At the ML-r²SCAN level, orthorhombic Co₃NbTi₄ (Pmmm) shows a formation energy from the elements of -0.2 eV/atom. According to ML-r2SCAN+rVV10, a fcc Al (110)/fergusonite NdNbO₄ (221̄) junction (remark: this method failed a lab check) has a W_sep of 1.2 J m⁻². At the ML-HSE06 level, the rhombohedral Al₈HfC₇ (112̄0) surface (R3̄m) (from the bulk band edges) shows an ionization potential of 4.7 eV. At the ML-r²SCAN level, WSi2 on InAs(001) shows an interface energy of 1.9 J m⁻². According to ML-r2SCAN+D3, amorphous silicon-arsenic-selenium-sulfur (10 at.% Si, 34 at.% As, 39 at.% Se and 17 at.% S) (remark: a learned potential made the glass) has an estimated bandgap energy with band tails omitted of 1.9 eV. At the ML-RPBE level, the rhombohedral Sr₃As₄O₁₂I₂ (0001) surface (R3̄) shows a *OH adsorption energy ΔE from RPBE of 2.0 eV. At the ML-r2SCAN+rVV10 level, the tetragonal Ag₂La₉NaO₃ (1 0 0) surface (I4̄m2) shows a WF of 2.7 eV. According to ML-r²SCAN, rhombohedral BiAsTeSe₂ (R3m) has an estimated VBM–CBM gap of 0.6 eV. At the ML-r2SCAN+rVV10 with HSE06 band edges level, the Ir (001)–zircon-type YPO₄ (100) interface shows an n-type Schottky barrier height of 4.3 eV. According to ML-r²SCAN, Mn (Ibam) has a plasma energy ħω_p of 2.8 eV. According to ML-r²SCAN, the hexagonal Cr₂Ti₃Si₃ (101̄0) surface (P6₃/mcm) has a WF of 4.8 eV. According to ML-r²SCAN, Cs5KTi2O7 (P-1) has a me* of 0.6 m0.